# Predictions of a model fitted to DFT for known or invented materials (not calculations)

Calculations on Au3K2Te3 (Fdd2, #43) with ML-DFT-r2SCAN yield a plasma energy of 1.5 eV.

With ML-DFT-r2SCAN, we obtain for AgNi2V3Mg6N12 (P6/mmm, #191) a plasma energy of 1.6 eV.

Calculations on Hf6ReZn5 (Cmmm) with ML-DFT-r2SCAN yield a plasma energy of 2.5 eV.

With ML-r²SCAN+rVV10, we obtain for MgEuCaSb2 (Cmc2_1, #36) a plasma energy of 0.4 eV.